According to an ML model of the study of adsorption in HSE06 (starting from r2SCAN's structures), a Sr7CaN3(10-11) slab (space group P3m1) has a HSE06-calculated chlorine adsorption energy ΔE_Cl of -3.1 eV.

At the ML-RPBE level, a Ta4O5(010) slab (space group Cmmm) shows an energy of nitrogen adsorption with the revised Perdew–Burke–Ernzerhof (RPBE) functional of 0.2 eV.

At the ML model of the study of adsorption in HSE06+D4 (starting from r2SCAN+rVV10's structures) level, a ZnGeAs2(110) slab (space group I-42d) shows a S adsorption energy (HSE06+D4) of 0.0 eV.

According to ML-r2SCAN, a HfCrC(210) slab (space group Pnma) has a DFT-r2SCAN adsorption energy of atomic nitrogen of -2.4 eV.

According to an ML model of the study of adsorption in HSE06+D4 (starting from r2SCAN's structures), a Sc4C2Se(110) slab (space group Cmcm) has a ΔE_ads(CO) at the HSE06-D4 level of -2.8 eV.

According to ML-RPBE, a Ta4Os2C(111) slab (space group Fd-3m) has an adsorption energy of CH3 calculated with the RPBE functional of -0.1 eV.

According to an ML model of the study of adsorption in HSE06 (starting from r2SCAN's structures), a ThCuAs2(102) slab (space group P4/nmm) has a HSE06-calculated hydrogen adsorption energy ΔE_H of -0.4 eV.

According to ML-r2SCAN, the (031) surface of TaNb6Sb (space group Amm2) has a DFT-r2SCAN adsorption energy of atomic carbon of 0.4 eV.